Surrogate-model predictions

{"compound": "SiC", "space_group": "P6₃mc", "system": "vacancy-assisted diffusion of substitutional lithium on carbon sites, 4H, 2- charge state", "method": "estimated HSE", "migration barrier [eV]": 3.91}
{"compound": "SrTiO₃", "space_group": "I4/mcm", "system": "nickel hopping between interstitial positions, tetragonal, 3+ charge state", "method": "ML-estimated r²SCAN", "migration barrier [eV]": 1.96}